crystal	symmetry	system	functional	remark	result
cubic C$_{2}$N$_{2}$	Pa$\bar{3}$	substitutional Si impurity at the C site	ML-DFT-HSE06	further charges may be stable	E(0/+1) - E$_{VBM}$ 1.4 eV
tetragonal Na$_{2}$ZnSnSe$_{4}$	I$\bar{4}$2m	300 K	ML-DFT-r2SCAN	-	isotope-pure lattice thermal conductivity (LTC) 1.1 W/mK
AcAlF6	R-3m	(10-17) surface	ML-DFT-r2SCAN	-	ionisation energy 9.0 eV
Li6MnTe4	P63mc	(11-20) surface, from the bulk band edges	ML-r2SCAN+rVV10	-	ionisation energy 4.8 eV